Crystal	Space group	Method	v_t [km s⁻¹]
YZnCu3C2	Cmcm	ML-r²SCAN	2.95
GaMo2Ru2W3	P63/mmc	ML-r²SCAN	2.90
Ga2MnIr	Fm-3m	ML-r²SCAN	1.92
Mn4AuS8	F-43m	ML-r²SCAN+rVV10	2.22